Predictions of a model fitted to DFT for materials that may not exist:

With an ML model of the study of a defect (r2SCAN, against HSE06's band edges), we obtain for interstitial Fe in Mg2Si in Fm-3m (remark: further charges may be stable) an energy of formation of the defect with the Fermi energy at the gap centre, in the growth limit that favours it of 1.7 eV.
Calculations on the $\mathrm{Cl_{O}}$ defect in SrSnO$_{3}$ (strontium stannate) in Pnma (in the growth that favours it most) with ML-r2SCAN with HSE06 band edges (remark: further charges may be stable) yield a midgap formation energy of 1.5 eV.